* ErYSi₁₂Ge₄O₂ (P4): ML-r²SCAN G 65 GPa
* SrNi4Rh8 (P63/m): ML-r²SCAN G 76 GPa